Q: What does ML-DFT-r2SCAN give for Bi4B2S3O15 [P2_1/c] (remark: without LO-TO splitting)?
A: The highest phonon wavenumber at q = 0 (without LO–TO splitting) is 1233 cm^-1.

Task: estimate the ML-DFT-HSE06 result for BaCa5W2O12 [R3] (remark: without LO-TO splitting).
Answer: highest phonon wavenumber at q = 0 (without LO–TO splitting) 847 cm^-1

Q: What does ML-DFT-r2SCAN give for Ca2Mg4Ti9O24 [Pmm2] (remark: without LO-TO splitting)?
A: The highest phonon wavenumber at q = 0 (without LO–TO splitting) is 855 cm^-1.

Task: estimate the ML-DFT-r2SCAN result for HgZn7Se8 [F-43m] (remark: without LO-TO splitting).
Answer: highest phonon wavenumber at q = 0 (without LO–TO splitting) 226 cm^-1